Learned estimates of DFT results for materials that may not exist (not first-principles results).

Task: estimate the ML-r2SCAN+U result for NiF4 in P212121.
Answer: predicted logarithmic volume derivative of the minimum direct bandgap 0.3 eV

Task: estimate the ML-r2SCAN+rVV10 result for KH$_{15}$C$_{15}$N$_{12}$O$_7$ in P2$_1$/c.
Answer: predicted logarithmic volume derivative of the minimum direct bandgap 0.8 eV

Task: estimate the ML-r2SCAN+rVV10 result for GaBiOSe2 in P4/nmm.
Answer: predicted logarithmic volume derivative of the minimum direct bandgap 1.5 eV

Q: What does ML-DFT (r2SCAN) give for Tl4Si5Se12 in I422?
A: The predicted logarithmic volume derivative of the minimum direct bandgap is 2.0 eV.

Task: estimate the ML-r2SCAN+rVV10 result for ordered K$_{0.5}$Li$_{1.5}$Te in C2/m.
Answer: predicted logarithmic volume derivative of the minimum direct bandgap -2.5 eV

Q: What does ML-DFT (r2SCAN) give for ScTa$_3$(PO$_4$)$_6$ in R3?
A: The predicted logarithmic volume derivative of the minimum direct bandgap is -2.6 eV.

Q: What does ML-r2SCAN+U give for Nb2AlV4O15 in P-1?
A: The predicted logarithmic volume derivative of the minimum direct bandgap is 1.6 eV.

Task: estimate the ML-r2SCAN+U result for trinickel bis(orthophosphate) in P2$_1$/c.
Answer: predicted logarithmic volume derivative of the minimum direct bandgap -1.5 eV

Q: What does ML-r2SCAN+rVV10 give for KLaCdTe$_3$ in Cm?
A: The predicted logarithmic volume derivative of the minimum direct bandgap is 1.3 eV.

Task: estimate the ML-r2SCAN+rVV10 result for C$_{22}$H$_{24}$S$_2$ in P$\bar{1}$.
Answer: predicted logarithmic volume derivative of the minimum direct bandgap 0.8 eV

Task: estimate the ML-r2SCAN+rVV10 result for Ag$_2$MgGeSSe$_3$ in Cm.
Answer: predicted logarithmic volume derivative of the minimum direct bandgap -2.4 eV

Q: What does ML-r2SCAN+rVV10 give for Y$_5$MgGaSe$_{10}$ in P1?
A: The predicted logarithmic volume derivative of the minimum direct bandgap is 1.6 eV.

Task: estimate the ML-DFT (r2SCAN) result for FeBrF$_2$ in C2/c.
Answer: predicted logarithmic volume derivative of the minimum direct bandgap 0.5 eV

Task: estimate the ML-DFT (r2SCAN) result for AgRhS2 in R-3m.
Answer: predicted logarithmic volume derivative of the minimum direct bandgap 0.3 eV

Q: What does ML-r2SCAN+U give for Ag2NaF6 in P21/c?
A: The predicted logarithmic volume derivative of the minimum direct bandgap is 0.3 eV.

Task: estimate the ML-r2SCAN+U result for GaSbGeO$_5$ in P$\bar{4}$m2.
Answer: predicted logarithmic volume derivative of the minimum direct bandgap -3.3 eV